Neural-network predictions for real and hypothetical materials:

Task: estimate the ML-r2SCAN result for Y5Pb3Te (0001) (space group P63/mcm).
Answer: surface energy 0.91 J/m²

Q: What does ML-r²SCAN+rVV10 give for In3YO6 (space group R-3)?
A: The mean electron mass is 0.30 electron masses.

Q: What does ML-r²SCAN with HSE06 band edges give for a substitutional Sm impurity at the Sr site (Sm(Sr)) in Sr2GeO4 (space group Cmce) (Δμ at the growth limit of lowest defect ΔH_f) (remark: further charges may be stable)?
A: The formation energy with Fermi level in mid gap is -0.43 eV.

Q: What does ML-r2SCAN give for Rb2CaCr2PdO10 (space group P21)?
A: The estimated band gap is 1.67 eV.

Q: What does ML-r²SCAN+rVV10 give for Os(0001) on TaN(110) (rock salt structure) (remark: this method failed a lab check)?
A: The work of separation is 4.83 J/m².

Task: estimate the ML-r²SCAN+rVV10 with HSE06 band edges result for a film of tetragonal tin monoxide (001) on cubic rubidium auride (110).
Answer: valence offset (film less substrate) -0.27 eV

Task: estimate the ML-r²SCAN+rVV10 result for La6PtAs2Se3 (space group C2/m).
Answer: plasma frequency 2.16 eV

Task: estimate the ML-r2SCAN result for HfZrCuSi4 (001) (space group Cmcm).
Answer: work function 4.39 eV

Task: estimate the ML-r²SCAN+rVV10 result for tetragonal silver indium sulfide (103) covered by cubic TbZn(110), coincidence cell 3 (remark: this method failed a lab check).
Answer: work of separation 2.38 J/m²

Task: estimate the ML-G0W0 with spin-orbit coupling result for Cu4NiSi2S7 (space group C2221).
Answer: estimated band gap 1.00 eV

Task: estimate the ML-r2SCAN result for La2TiAu4Ga3 (space group P-4m2).
Answer: energy of formation -0.70 eV per atom

Task: estimate the ML-r2SCAN result for the (Cd_Mo + Mo_Cd) defect complex in Cd2HgMoO6 (space group P1) (charge: 0).
Answer: energy to exchange two nearby atoms 2.69 eV

Q: What does ML-r2SCAN give for La3Ni2Ga3 (space group Cmcm)?
A: The estimated band gap is 0.00 eV.

Task: estimate the ML-RPBE result for VAl3 (211) (space group Pm-3m).
Answer: adsorption energy of O by RPBE -1.45 eV

Q: What does ML-r2SCAN give for La2MgIr2Al (space group Ibam)?
A: The plasma frequency is 3.27 eV.

Task: estimate the ML-r²SCAN+rVV10 result for a-Y2O3-Al2O3-HfO2 (molar ratio 50.4:23.5:26.1) (remark: a learned potential made the glass).
Answer: density 5.44 g/cm³